Surrogate-model predictions

{"compound": "SiC", "system": "Co atom at an interstitial site [+2], 4H", "method": "ML-HSE06", "migration barrier [eV]": 2.44}
{"compound": "ZrO2", "system": "Co_int [+3], tetragonal", "method": "surrogate r2SCAN", "kinetic barrier to long-range diffusion [eV]": 2.79}
{"compound": "ZrSiO4", "space_group": "I41/amd", "system": "As in interstitial configuration, q = +1, zircon-type", "method": "ML-estimated HSE06", "migration energy [eV]": 0.67}
{"compound": "HfSiO4", "system": "I interstitial in the -1 charge state, zircon-type", "method": "ML-estimated r2SCAN", "migration barrier [eV]": 0.26}
{"compound": "BeO", "space_group": "P63mc", "system": "Pt migration by the interstitial mechanism, wurtzite, charge 0", "method": "ML-estimated r2SCAN", "long-range migration barrier [eV]": 1.13}
{"compound": "ZnTe", "system": "+2 state of interstitially diffusing Cu, zinc-blende", "method": "ML-predicted HSE06", "kinetic barrier to long-range diffusion [eV]": 0.36}
{"compound": "AlN", "system": "+1 state of interstitial Bi, wurtzite", "method": "estimated HSE06", "migration energy [eV]": 1.42}
{"compound": "C", "space_group": "Fd-3m", "system": "interstitially diffusing Al, q = 0, diamond-cubic", "method": "ML-r2SCAN", "long-range migration barrier [eV]": 1.26}